# Values estimated by a neural network for materials that may not exist

ML-r²SCAN+rVV10 predicts that the MoSi$_2$(110)/single-layer MoSe$_2$ contact has an unrelaxed work of adhesion of 0.78 J/m2. ML-r2SCAN gives CaLaCu3 (Cmcm) a Drude plasma energy ħΩ_p of 3.83 eV.